Properties predicted by machine learning for materials that may not exist:

We ran ML-r²SCAN on CaInGeSn (space group Pmmm) and found that its ħω_p is 7.33 eV.
When Li on the Zn site in CsLaTe3Zn (space group Cmcm) is calculated with an ML model of the study of a defect (r2SCAN, against HSE06's band edges, with one trapped carrier's self-interaction removed) (remark: further charges may be stable), the defect formation energy at mid-gap under the most favorable growth conditions is -0.21 eV.
We ran ML-HSE on K3PbIrSb6 (space group R-3c) and found that its estimated band-gap energy is 0.68 eV.
When a rhombohedral NaYS2(0001)/rhombohedral LaCuO2(11-20) junction, lattice match 2 is calculated with ML-r2SCAN+rVV10 with HSE06 band edges, the valence band step from LaCuO2 to NaYS2 is -0.14 eV.
When a tetragonal AgGaS2(101)/cubic ScNiBi(110) junction is calculated with ML-r2SCAN+rVV10 with HSE06 band edges, the valence band step from ScNiBi to AgGaS2 is -1.64 eV.
When the Ga0.4375In0.5625As/InSb0.0625As0.9375 heterojunction (substrate: In0.125Al0.875Sb(001)) is calculated with ML-HSE06 with spin–orbit coupling (remark: this method failed a lab check), the valence band step from InAs0.9375Sb0.0625 to In0.5625Ga0.4375As is 0.12 eV.
We ran ML-r2SCAN+D3 on a-Si0.61Ge0.33Te0.06 (remark: a learned potential made the glass) and found that its formation energy is -0.26 eV atom⁻¹.
When N2Nb19Pt19Zr (space group I4/mmm) is calculated with ML-r²SCAN, the estimated band-gap energy is 0.00 eV.
We ran ML-r²SCAN on Ga6In2Mg (space group P6/mmm) and found that its shear elastic modulus is 8.1 GPa.
We ran ML-r²SCAN on the (211) surface of ZrRu2 (space group Fd-3m) and found that its surface energy σ is 2.49 J m-2.
We ran ML-r²SCAN on ScAu deposited on c-BN(001) and found that its interface energy is 2.01 J m-2.
When monolayer MoSe2 on NiAl(110) is calculated with ML-r2SCAN+rVV10, the unrelaxed interfacial cleavage energy is 0.74 J m-2.
We ran ML-r2SCAN+rVV10 with HSE06 band edges on R-3m NaInS2(10-14) on Cm B4C(010) and found that its valence band step from B4C to NaInS2 is -0.84 eV.
When InAs0.875P0.125/Al0.875Ga0.125Sb on In0.625Al0.375As(001) is calculated with ML-HSE06 with spin–orbit coupling (remark: this method failed a lab check), the conduction band step from InAs0.875P0.125 to Al0.875Ga0.125Sb is 1.07 eV.
We ran ML-r2SCAN+rVV10 on a-Bi0.46Al0.41Zr0.13O1.56 (remark: a learned potential made the glass) and found that its modulus of elasticity is 78 GPa.
When Gd2MoO5 (space group P2/m) is calculated with ML-r2SCAN+U and HSE06, the static relative permittivity is 21.1.